{"formula": "FeCo9", "sg": "P4/m, #83", "xc": "ML-DFT (r2SCAN)", "R(450 nm) [%]": 57}
{"formula": "Rb(H2MoO4)(HMoO4)", "sg": "P21/c, #14", "xc": "ML-DFT (r2SCAN)", "Debye temperature θD [K]": 242}